Estimates for ideal, clean interfaces

[ML-estimated r2SCAN+rVV10] Pm-3n Mo3Ge(100) on P41212 Ti5Si4(101): work of separation = 4.2 J/m²
[ML-estimated r2SCAN+rVV10] ZrO2(100) (Pca2_1)/NiSi3P4(102) (I-42m) stack: work of separation = 0.9 J/m²
[ML-estimated r2SCAN+rVV10] Pt(111) bonded to rutile-type TiO2(101) (remark: this method failed a lab check: a work of adhesion's change between two substrates): work of separation = 1.1 J/m²
[ML-estimated r2SCAN+rVV10] Cr3C(011) (Pnma)/Co(10-10) (P6_3/mmc) stack: work of separation = 5.1 J/m²